Rough figures, taken from calculations and perturbed at random

formula, space group, system, theory, remark, result
zinc-blende SiGe, F-43m, "interstitial F next to interstitial H, an ordered alloy", approximate HSE06, F_i can rearrange into a lower defect, pair binding energy for (F_i-H_i)[0] from F_i[-] + H_i[+] (isolated defects minus complex) 0.63 eV
4H-silicon carbide, No. 186, S_C-S_C associate, approximate HSE06, -, pair binding energy for neutral defects (isolated defects minus complex) 0.21 eV
zinc oxide, -, In_Zn-Sn_Zn associate, approximate HSE06, -, pair binding energy for (In_Zn-Sn_Zn)[2+] from In_Zn[+] + Sn_Zn[+] (isolated defects minus complex) -1 eV
diamond (carbon), -, B_C-O_C associate, approximate HSE06, -, pair binding energy for neutral defects (isolated defects minus complex) 5.04 eV
gallium nitride, -, Mg_Ga-Be_i associate, approximate HSE06, -, pair binding energy for neutral defects (isolated defects minus complex) 4.1 eV
monoclinic hafnium oxide, No. 14, F_O-Mg_Hf associate, approximate HSE06, -, pair binding energy for E_F at the CBM (isolated defects minus complex) 1.06 eV
sapphire (alumina), -, C_Al-Y_Al associate, approximate HSE06, -, pair binding energy for (C_Al-Y_Al)[-] from C_Al[-] + Y_Al[0] (isolated defects minus complex) 0.22 eV
tetragonal strontium titanate, No. 140, Al_Ti-H_i associate, approximate HSE06, "sensitive to the host's soft mode; the perfect host can distort, which the reference lacks", pair binding energy for neutral defects (isolated defects minus complex) 3.09 eV